Estimates, from a fitted model

For each compound: ML-estimated band gap [electron volts]; ML-estimated shear modulus [GPa]
NaCsMoO4: 4.43 14
PbCuZrS3: 1.11 26
KAl0.41Te1.59O6 (Fd-3m, #227): 2.24 50
Te2AuI0.9Br0.1 (Pmma, #51): 0.69 14
La0.97Eu0.03OCl: 5.51 39
Ce2CaO4: 3.02 56
NiAl0.41Ga0.59O2: 2.14 90
NbCr2SbO8 (P42/mnm, #136): 2.37 110
Zr2O2CN2: 3.67 43
Bi2Cr3O12: 1.96 22
RbDySe2: 3.05 24
MgInGaTe4: 1.70 15
Zr0.3Ti0.7CoO3: 2.06 75
Pb0.3Sn0.81Se0.19Te0.7: 0.21 19
Tb5I2O12: 3.62 54
MoS0.2O1.8 (P63/mmc, #194): 1.55 90
ZrNCl0.95I0.05: 2.72 30
AlAs0.5Sb0.5: 1.69 36
NiO0.8S0.2: 2.42 75
Zn0.08Ba0.92CuSbSe3: 1.46 18
K2ZnSi3Te8: 1.68 10
CuH2: 2.93 28
BaLi0.6Na0.4BO3: 5.67 32
AlSb0.23N0.77: 1.72 74
Cs2SnCl2.38Br3.62 (Fm-3m, #225): 3.54 5.7
GdCd4B2.3Al0.7O10: 3.65 41
Ba3KNb3O12: 3.75 50
CaSe0.6S0.4: 4.03 38
SbS0.03Se0.97Br (Pnma, #62): 1.87 11
KCu(SO4)F: 2.96 22
Cs2SnI5.68Br0.32: 1.27 5.2
CaB2S4: 3.64 25